Estimates for ideal, clean interfaces

* InSe (0001) [P63/mmc] on orthorhombic Ag3PSe4 (010): estimated r²SCAN+rVV10 work of separation 0.26 J/m^2
* tetragonal Zr3Te (100) on tetragonal W2B (001): estimated r²SCAN+rVV10 work of separation 3.83 J/m^2
* hexagonal GaN (10-10) on orthorhombic Sr2Si (100): estimated r²SCAN+rVV10 work of separation 1.6 J/m^2
* orthorhombic MoO3 (100) on cubic GeTe (100): estimated r²SCAN+rVV10 work of separation 0.36 J/m^2
* hexagonal SrAgP (10-12) on orthorhombic PbCl2 (001): estimated r²SCAN+rVV10 work of separation 0.88 J/m^2
* cubic V3Sb (111) on bcc Na (111): estimated r²SCAN+rVV10 work of separation 1.19 J/m^2
* tetragonal Nb5Se4 (110) on orthorhombic ScGe (010): estimated r²SCAN+rVV10 work of separation 1.3 J/m^2
* F-43m ZnTe(100) on F-43m TaRuSb(110): estimated r²SCAN+rVV10 work of separation 1.26 J/m^2
* cubic PbS (110) on tetragonal SrS2 (001): estimated r²SCAN+rVV10 work of separation 0.68 J/m^2
* fcc Ag (110) on cubic Th3P4 (110): estimated r²SCAN+rVV10 (remark: this method failed a lab check: work of separation) work of separation 1.52 J/m^2
* tetragonal Ti4O5 (001) on cubic NaBr (100): estimated r²SCAN+rVV10 (remark: this method failed a lab check: work of separation) work of separation 0.6 J/m^2
* Pm-3m CsBr(110) on F-43m TbNiSb(110): estimated r²SCAN+rVV10 work of separation 0.8 J/m^2
* hexagonal WC (10-10) on 413 MAX phase AlTi4N3 (0001): estimated r²SCAN+rVV10 work of separation 6.43 J/m^2
* rock-salt NdS (100) on tetragonal Sr2Nb5O9 (001): estimated r²SCAN+rVV10 work of separation 2 J/m^2
* wurtz-stannite Cu2CdSiSe4 (010) on trigonal ZrSe2 (0001): estimated r²SCAN+rVV10 work of separation 0.26 J/m^2
* Pt (001)/TiAl-terminated Ti3AlN (001) interface: estimated r²SCAN+rVV10 (remark: this method has passed no lab check, and failed one on pairs that react) work of separation 5.35 J/m^2
* tetragonal Ti4O5 (100) on orthorhombic Rb2Se3 (110): estimated r²SCAN+rVV10 (remark: this method failed a lab check: work of separation) work of separation 1.24 J/m^2
* orthorhombic PtGe2 (110) on orthorhombic ScGe (010): estimated r²SCAN+rVV10 work of separation 1.82 J/m^2
* cubic Pd13Te3 (100) on cubic LaCd (100): estimated r²SCAN+rVV10 work of separation 3.76 J/m^2
* AgMg (110)/Sr2TiO4 (001) interface: estimated r²SCAN+rVV10 (remark: this method failed a lab check: a work of adhesion's change between two substrates) work of separation 0.95 J/m^2
* R-3m LiPb(11-20) on Pnma TiSi(001): estimated r²SCAN+rVV10 work of separation 1.34 J/m^2
* tetragonal InGaAs2 (001) [zincblende (100)] on rhombohedral Tl2O (0001): estimated r²SCAN+rVV10 work of separation 0.39 J/m^2
* cubic HfC (100) on trigonal SnS2 (0001): estimated r²SCAN+rVV10 (remark: this method failed a lab check: work of separation) work of separation 0.82 J/m^2
* cubic Rb2SnCl6 (100) on tetragonal AgTcO4 (112): estimated r²SCAN+rVV10 work of separation 0.36 J/m^2
* Pm-3m VTc(100) on P42/n Hf3Ge(100): estimated r²SCAN+rVV10 work of separation 5.04 J/m^2
* trigonal ZrTe2 (0001) on hcp Er (10-10): estimated r²SCAN+rVV10 work of separation 1.88 J/m^2
* Pm-3m CoAl(110) on Pm-3m PrCd(111): estimated r²SCAN+rVV10 work of separation 2.46 J/m^2
* hexagonal AuSn (10-11) on cubic ZrC (100): estimated r²SCAN+rVV10 work of separation 1.83 J/m^2
* Os (0001)/TaN-terminated tungsten carbide-structured TaN (10−11) interface: estimated r²SCAN+rVV10 (remark: this method has passed no lab check, and failed one on pairs that react) work of separation 4.06 J/m^2
* Pm-3m CoAl(110) on F-43m CdS(110): estimated r²SCAN+rVV10 (remark: this method failed a lab check: work of separation) work of separation 1.7 J/m^2
* Cmcm ZrSi2(010) on Fd-3m Fe3O4(100): estimated r²SCAN+rVV10 work of separation 2.58 J/m^2
* hexagonal Ru (10-10) on tetragonal Pd4Se (001): estimated r²SCAN+rVV10 work of separation 4.12 J/m^2